Machine-learning estimates for materials that may not exist (not simulated directly)

compound	space group	theory	remark	result
TiGe2O6	Cc	ML-r2SCAN	-	G 15.9 GPa
PdTe2/MoTe2 monolayer contact	-	ML-r2SCAN+rVV10 with HSE06 band edges	this method failed a lab check	Schottky barrier height for electrons 0.84 eV